Surrogate-model predictions for materials that may not exist (not simulated directly)

ML-r2SCAN+rVV10 run on La8O7Br8 [P-4m2, tetragonal] finished: estimated band gap = 0.8 eV
ML-r2SCAN meta-GGA run on intermetallic Sc2Ni2Ga [Immm, orthorhombic] finished: bulk modulus = 119 GPa
ML-r2SCAN meta-GGA run on Hf6Ta2Ge4N [Cm, monoclinic] finished: formation energy = -0.8 eV per atom
ML-r2SCAN+rVV10 run on Zn9Pt6SeS2 [R-3, rhombohedral] finished: bulk modulus = 118 GPa
ML-r2SCAN+rVV10 run on Cu16Cd8Si7CSe24S8 [Cm, monoclinic], at 300 K finished: isotopically pure lattice thermal conductivity = 1.8 W/(m K)
ML-HSE06 hybrid DFT run on indium gallium sulfide In7GaS12 [C2/c, monoclinic], substitutional Sn on the In site (remark: further charges may be stable) finished: transition level above valence band (+1/0) = 1.8 eV
ML-r2SCAN meta-GGA run on fluorine in cobalt at 600 K finished: free energy of segregation to grain boundaries = -1.3 eV
ML-r2SCAN+rVV10 with HSE06 band edges run on Ti2GaC (0001) [P63/mmc]/BaTiO3 (100) [Amm2] contact (remark: this method failed a lab check) finished: electron barrier = 0.2 eV